Neither calculated nor measured, every value below is a machine-learned model's estimate of what the named method would find. Some random noise has been added.

System: Pd(111) on RuO2(110) with 7.7 atoms/nm² of C trapped beneath the film (remark: not checked against measurements); functional: ML-estimated r2SCAN meta-GGA; relaxed work of separation (cost per unit area of detaching the film, with the impurity on the more favourable face): 2.25 J m-2.
Estimated work of adhesion (energy per area to part the interface into relaxed surfaces, leaving the impurity where the energy is lower) for the interface between Sn(100) and KCl(001) containing Cr at a coverage of 1.17 ML (remark: this method failed a lab check: a work of adhesion's change between two substrates) (ML-estimated r2SCAN+rVV10): 0.3 J m-2.
The table lists the ML-estimated r2SCAN meta-GGA separation energy per unit area (after relaxation, impurity kept on the side that minimizes the energy) for the Pt(111)/RuO2(110) interface after the addition of H at a coverage of 1/3 ML (remark: not checked against measurements) as 0.86 J m-2.
For NiAl(110) on Mo2C(111) with 6.1e14 Si atoms per square centimetre trapped beneath the film (remark: not checked against measurements), the ML-estimated r2SCAN meta-GGA relaxed work of separation (impurity left on the energetically preferred surface) is about 2.1 J m-2.
Applied to the Ba(110)/Ni2Si(210) boundary decorated with 8.9 atoms/nm² of Mn (remark: not checked against measurements), ML-estimated r2SCAN meta-GGA gives the relaxed adhesion energy (work per area to split the interface, minimized over which surface keeps the impurity) as 2.03 J m-2.
ML-estimated r2SCAN+rVV10 puts the relaxed separation energy per unit area for the Au(111)/SnO2(110) junction incorporating C at an areal density of 9.3 nm^-2 (remark: this method failed a lab check: a work of adhesion's change between two substrates) at 0.50 J m-2.
Based on ML-estimated r2SCAN+rVV10, the interfacial work of separation for Rh(111) on PtSi(011) with Al at 10.3 atoms per nm² between them (remark: this method has passed no lab check, and failed one on pairs that react) is estimated at 3.4 J m-2.
With exchange and correlation described by ML-estimated r2SCAN meta-GGA, the relaxed separation work for Bi(0001) bonded to Sc-terminated ScB2(0001) with 12.6 N atoms per square nanometre in between (remark: not checked against measurements) is 0.4 J m-2.
